# ML estimates for possibly hypothetical materials

Task: estimate the ML-r2SCAN with HSE06's shift result for non-crystalline Si0.63Ta0.32B0.05O2.13 (remark: a learned potential made the glass; this method failed a lab check).
Answer: estimated Tauc gap energy ET 5.3 eV

Task: estimate the ML-DFT (r2SCAN) result for La3Sb on amorphous SiO2 (remark: a learned potential made the glass; this method failed a lab check).
Answer: Φm,eff 3.1 eV